Surrogate-model predictions

Formula; Theory; Remark; Result
CuZn(110)/zinc blende-structured SiC(110); ML-predicted r²SCAN+rVV10; this method failed its lab check; ideal work of separation (W_sep) 2.49 J m⁻²
film of SrGa4(112) on NdTe(100); ML-predicted r²SCAN+rVV10; -; separation work 1.18 J m⁻²